{"formula": "Ag2ZrS3 (silver zirconium sulfide)", "sg": "C2/m", "xc": "ML-r2SCAN", "CBM effective mass [m_e]": 1.14}